crystal & method & remark & electron barrier from the first layer into the second [eV] \\
\hline
Ga$_{0.625}$In$_{0.375}$P/GaAs interface on InP(001) & ML-HSE06+SOC & this method failed a lab check & -0.29 \\